Properties predicted by machine learning for real and hypothetical materials:

[ML-r2SCAN+rVV10] Sr3SnSe2S2 (Cm, #8): E_form = -1.9 eV atom⁻¹
[ML-r2SCAN and r2SCAN+rVV10] C14H12BClN2O2 (C2/m): low-frequency dielectric constant = 4.0
[ML-DFT (r2SCAN)] (Ca,Mo)Ox-inserted amorphous SiO2/HfO2 (inserted cations: 75% Ca, 25% Mo) (remark: a learned potential made the glass; this method failed a lab check; the HfO2 is largely crystalline): ΔVt = -0.67 V
[ML-DFT (r2SCAN)] Ba2MgPt2Cu(110) surface (P-4m2, #115): work function = 2.4 eV
[ML-r2SCAN+rVV10] melt-quenched amorphous Ge–Sb–Se (12 at.% Ge, 41 at.% Sb and 47 at.% Se) (remark: a learned potential made the glass): dens. = 5.3 g/cm^3
[ML-DFT (r2SCAN)] CaRu4 (I4/mmm), neutral Ru vacancy, Ru-rich: defect formation enthalpy ΔHf = 1.2 eV
[ML-DFT (r2SCAN)] Ca2TiIr3Ge4 (Cmm2): ωp = 3.3 eV
[ML-DFT (r2SCAN)] Zr4Ga10OsRu5 (Pmm2, #25): shear elastic modulus = 70 GPa
[ML-DFT (r2SCAN)] Na2GdYMgSe5 (R-3): K0 = 45 GPa
[ML-DFT (r2SCAN)] CoHf2O5 (Cmcm, #63), neutral O vacancy (V_O), O-rich: defect formation enthalpy ΔHf = 6.1 eV
[ML-DFT (r2SCAN)] amorphous HfO2–crystalline Ta3W interface (remark: a learned potential made the glass; this method failed a lab check): WF_eff = 3.8 eV
[ML-DFT (r2SCAN)] TiC (Fm-3m) (remark: without LO-TO splitting): highest-frequency Γ mode without LO–TO splitting = 516 1/cm
[ML-r2SCAN on a learned potential's paths] IrPtSn2 (Pmma, #51), Pt_i migration, path: the easiest: migration energy = 1.3 eV
[ML-r2SCAN with HSE06 band edges] Ni3Ge on InGaP2(110) (remark: this method failed a lab check): n-type barrier height = 0.8 eV
[ML-DFT (r2SCAN)] Al3Ca on amorphous SiO2 (remark: a learned potential made the glass; this method failed a lab check): WF_eff = 3.1 eV
[ML-DFT (r2SCAN)] TlLaTeSe (Pm, #6): shear elastic modulus = 16 GPa
[ML-DFT (r2SCAN)] molybdenum (Im-3m, #229), dilute solid solution of hafnium: ΔH_sol (elemental solute reference) = -0.5 eV
[ML-hybrid DFT (HSE06)] Ba3ThS7 (Imm2, #44): estimated band gap Eg = 2.7 eV
[ML-r2SCAN+rVV10] cubic NiAl (110) deposited on rock-salt HoAs (100) (remark: this method failed a lab check): work of separation per unit area = 1.5 J m-2
[ML-DFT (r2SCAN)] In2Te2S (I4_1md, #109): estimated band gap Eg = 1.8 eV
[ML-DFT (r2SCAN)] melt-quenched amorphous Ga-B-O-N (cation ratio Ga:B = 70:30, N/(N+O) = 0.3) (remark: a learned potential made the glass): static relative permittivity = 10
[ML-r2SCAN+rVV10] Au2MoO4 (P4_2/mcm, #132): E_form = -1.0 eV atom⁻¹
[ML-r2SCAN+rVV10] 1L-SnS2 in contact with Ti3C2Cl2: work of adhesion W_adh for rigid separation = 0.2 J m-2
[ML-r2SCAN+rVV10] melt-quenched amorphous SrAlOx (Sr:Al = 69:31) (remark: a learned potential made the glass): per-atom formation energy = -3.2 eV atom⁻¹